Surrogate-model predictions

## I4/mcm V5Si3(110) on Pm-3m Cu3Au(111)
surrogate r2SCAN+rVV10 results
separation work: 3.6 J m⁻²

## bcc Mo(110) covered by rhombohedral Sb(0001)
surrogate r2SCAN+rVV10 results
separation work: 1.9 J m⁻²

## orthorhombic IrGe(001) covered by fcc Au(100)
surrogate r2SCAN+rVV10 results
separation work: 2.4 J m⁻²

## cubic K₂PtCl₆(111) covered by cubic Co₂MnSi(111)
surrogate r2SCAN+rVV10 results
remark: this method failed a lab check: work of separation
separation work: 1.3 J m⁻²

## P6/mmm BaAg5(10-10) on C2/m SrBi2O4(100)
surrogate r2SCAN+rVV10 results
remark: this method failed a lab check: work of separation
separation work: 0.7 J m⁻²

## C2/m NbSb2(001) on Pnma Ca2SiO4(010)
surrogate r2SCAN+rVV10 results
remark: this method failed a lab check: work of separation
separation work: 1.4 J m⁻²

## orthorhombic PdSi(101) covered by tetragonal CoSn₂(100)
surrogate r2SCAN+rVV10 results
separation work: 1.7 J m⁻²

## trigonal La₂O₂S(01-11) covered by cubic Ca(100)
surrogate r2SCAN+rVV10 results
remark: this method failed a lab check: work of separation
separation work: 1 J m⁻²

## C2/c Cu6Sn5(100) on F-43m BeSe(110)
surrogate r2SCAN+rVV10 results
remark: this method failed a lab check: work of separation
separation work: 0.7 J m⁻²

## orthorhombic Mo₂C(101) covered by cubic NiMnSb(111)
surrogate r2SCAN+rVV10 results
separation work: 4 J m⁻²

## Pm-3m SrTl(110) on Pm-3m RbGeI3(110)
surrogate r2SCAN+rVV10 results
remark: this method failed a lab check: work of separation
separation work: 0.7 J m⁻²

## trigonal La₂O₃(0001) covered by tetragonal Ti₄O₅(101)
surrogate r2SCAN+rVV10 results
remark: this method failed a lab check: work of separation
separation work: 2.1 J m⁻²

## P63/mmc Re(0001) on P4/mmm TaRu(101)
surrogate r2SCAN+rVV10 results
separation work: 5.2 J m⁻²

## Im-3m Cr(110) on R-3c LaAlO3(10-14)
surrogate r2SCAN+rVV10 results
remark: this method failed a lab check: work of separation
separation work: 1.9 J m⁻²

## Fddd Sc2S3(001) on Cmcm DyCl3(001)
surrogate r2SCAN+rVV10 results
separation work: 0.3 J m⁻²

## HfO₂(001) (Pbca) covered by cubic YPo(100)
surrogate r2SCAN+rVV10 results
remark: this method failed a lab check: work of separation
separation work: 1.3 J m⁻²

## hexagonal LaGa₂(10-12) covered by hcp Lu(0001)
surrogate r2SCAN+rVV10 results
separation work: 2.4 J m⁻²

## rhombohedral Bi₂Se₃(0001) covered by hexagonal Mo₂GaC(0001)
surrogate r2SCAN+rVV10 results
remark: this method failed a lab check: work of separation
separation work: 2.6 J m⁻²

## tetragonal Hf₂Si(101) covered by tetragonal HfSiS(001)
surrogate r2SCAN+rVV10 results
separation work: 1.3 J m⁻²

## P42/mnm IrO2(110) on P4/nmm PrSF(001)
surrogate r2SCAN+rVV10 results
remark: this method failed a lab check: work of separation
separation work: 1.7 J m⁻²

## P4/mmm MnAl(001) on P4/nmm SrTiN2(001)
surrogate r2SCAN+rVV10 results
remark: this method failed a lab check: work of separation
separation work: 1.7 J m⁻²

## cubic HfO₂(111) covered by CsCl-type HoHg(110)
surrogate r2SCAN+rVV10 results
remark: this method failed a lab check: work of separation
separation work: 1.5 J m⁻²

## CuZn(110) on a Li₃PO₄(010) (lithiophosphate type) substrate
surrogate r2SCAN+rVV10 results
remark: this method failed a lab check: a work of adhesion's change between two substrates
ideal work of separation (W_sep): 0.6 J m⁻²

## CsCl-type TbZn(110) covered by hexagonal HfB₂(10-11)
surrogate r2SCAN+rVV10 results
separation work: 2.9 J m⁻²

## Pm-3m RuAl(100) on I4/mmm MoSi2(101)
surrogate r2SCAN+rVV10 results
separation work: 5.8 J m⁻²

## I4/mcm Ta2Si(101) on Imma NiFe2O4(100) [spinel (110)]
surrogate r2SCAN+rVV10 results
remark: this method failed a lab check: work of separation
separation work: 2.9 J m⁻²

## trigonal SrMg₂Sb₂(0001) covered by tetragonal YB₄(100)
surrogate r2SCAN+rVV10 results
remark: this method failed a lab check: work of separation
separation work: 1.6 J m⁻²

## orthorhombic SiS₂(100) covered by rhombohedral Ti₈C₅(0001)
surrogate r2SCAN+rVV10 results
remark: this method failed a lab check: work of separation
separation work: 2.5 J m⁻²

## tetragonal HgCdTe₂(001) [zincblende (100)] covered by tetragonal SrHCl(001)
surrogate r2SCAN+rVV10 results
separation work: 0.2 J m⁻²

## orthorhombic CrSBr(001) covered by tetragonal Nb₄O₅(100)
surrogate r2SCAN+rVV10 results
remark: this method failed a lab check: work of separation
separation work: 0.6 J m⁻²

## rhombohedral GeTe(11-20) covered by orthorhombic Cu₂GeTe₃(010)
surrogate r2SCAN+rVV10 results
remark: this method failed a lab check: work of separation
separation work: 0.7 J m⁻²

## cubic PbTiO₃(100) covered by rhombohedral LiPb(10-11)
surrogate r2SCAN+rVV10 results
remark: this method failed a lab check: work of separation
separation work: 1.7 J m⁻²